Estimates, from a fitted model

# ML-estimated Debye temperature [K]; ML-estimated polycrystalline bulk modulus [GPa]; ML-estimated thermal conductivity [W/(m K)]; ML-estimated Vickers hardness H_V [GPa]
F18 Ni7 Sr2 409, 80, 2.61, 3.3
Bi1 Ca1 Pd1 197, 68, 16.9, 2.7
NaGe0.3Sn1.7As2 214, 38, 2.41, 2.1
Pr0.9Os0.05Fe3.95Sb12 301, 90, 1.56, 4.4
O7Os2Rb2 228, 40, 2.02, 4.7
Zn3MoO6 384, 110, 2.31, 6.0
Al1 Pd2 Ti4 361, 150, 12.0, 7.2
Hf0.9Ta0.1 192, 110, 14.4, 2.5
K1 P2 Sb2 194, 20, 1.73, 2.2
Ho6MgAlCr2Sn6 264, 75, 2.53, 3.5
TaNiSn (space group F-43m) 298, 160, 11.3, 5.7
TmSeS 253, 72, 2.00, 3.3
Co4.92Nb8.08 (space group R-3m, #166) 370, 210, 13.2, 10
Ga1 Mn1 Pt2 231, 180, 33.3, 3.4
Cd2 Gd1 196, 55, 15.5, 1.7
Co29 Ga10 Si4 Tb3 401, 170, 8.6, 9